Estimated by a model fitted to DFT

With ML-r2SCAN+rVV10, we obtain for I4/mmm Sr3Ti2O7(001) on P-3m1 AgScSe2(10-12) a work of separation of 1.04 J/m².
Calculations on Pm-3n V3Sb(110) deposited on R-3m TlErS2(0001) with ML-r2SCAN+rVV10 (remark: this method failed a lab check: work of separation) yield a work of separation of 1.92 J/m².
With ML-r2SCAN+rVV10, we obtain for Im-3m lithium(110) deposited on P6_3/mmc nickel antimonide (0001) a work of separation of 2.32 J/m².
With ML-r2SCAN+rVV10, we obtain for Pm-3m ScPt3(100) deposited on P6_3/mmc PtSn(10-11) a work of separation of 3.06 J/m².
With ML-r2SCAN+rVV10, we obtain for P21/c Pd7Se2(001) on Pnma Ca2GeO4(010) (remark: this method failed a lab check: work of separation) a work of separation of 1.22 J/m².
With ML-r2SCAN+rVV10, we obtain for Pm-3m LaMg(110) deposited on Fm-3m calcium oxide (100) (remark: this method failed a lab check: work of separation) a work of separation of 0.82 J/m².
Calculations on P4/mmm CuAu(110) deposited on R-3m KSmS2(0001) with ML-r2SCAN+rVV10 (remark: this method failed a lab check: work of separation) yield a work of separation of 0.35 J/m².
Calculations on Fm-3m sodium oxide (111) deposited on R-3m RbLuO2(10-14) with ML-r2SCAN+rVV10 yield a work of separation of 0.6 J/m².
Calculations on Pm-3m nickel monoaluminide (110) deposited on Cmcm FeAl6(001) with ML-r2SCAN+rVV10 yield a work of separation of 2.87 J/m².
With ML-r2SCAN+rVV10, we obtain for F-43m copper(I) chloride (110) deposited on Pa-3 MgSe2(110) a work of separation of 0.81 J/m².
Calculations on P4_2/mnm iridium oxide (110) deposited on Im-3m cesium(110) with ML-r2SCAN+rVV10 yield a work of separation of 1.62 J/m².
With ML-r2SCAN+rVV10, we obtain for CuPd(110) deposited on Hf-ended strontium hafnate (010) (remark: this method failed a lab check: a work of adhesion's change between two substrates) a work of separation of 1.39 J/m².